Estimates, from a fitted model

For each compound: ML-estimated coefficient of thermal conductivity [W/(m K)]; ML-estimated Debye temperature [K]
Sr4Ge13O30: 2.23, 421
Ba0.8Pb0.2F2: 1.54, 270
zinc metagermanate (ZnGeO3): 7.2, 491
Rb4PbCl6: 0.473, 147
TiCrCl: 5.9, 345
monoclinic Sr2La2Co4O11 (P2/m, no. 10): 4.28, 432
monoclinic AgAs2 (P2_1/c, no. 14): 2.52, 214
SrH2O2: 8.1, 337